Surrogate-model predictions

Compound  Functional  Work of separation [J/m²]
BaO(100)/AgLaOS(102)  surrogate r2SCAN+rVV10  1.2